Crystal, Space group, Case, Theory, Remark, Result
Li2Mo3Se4, P1, -, ML-r2SCAN, without LO-TO splitting, top zone-centre optical mode 386 1/cm
AuGeSb2, I-42d, (110) surface plane, ML-r2SCAN+rVV10, -, workfunction 4.68 eV
amorphous Ti46C28Si26 oxide, -, -, ML-r2SCAN, a learned potential made the glass, E_form -2.80 eV/atom
PbHfxSn1−xO3 (x = 0.25)/PbHfO3 interface on CaZr0.5Hf0.5O3(001), -, -, an ML model of a dielectric-dependent hybrid + SOC, this method failed a lab check, barrier height for electrons going from the first layer to the second layer 0.20 eV